According to ML-r2SCAN, Au3YO3 [R-3c, No. 167] has a bulk over shear modulus of 5.48. At the ML-r2SCAN level, AlAu3Ba [P4/nmm, No. 129] shows a bulk over shear modulus of 3.22.